# ML estimates for known or invented materials (not calculations)

We ran ML-HSE06 on the (0001) surface of Zn2Mn2Nb2O9 (space group P-3c1) (from the bulk band edges) and found that its ionization energy is 5.68 eV.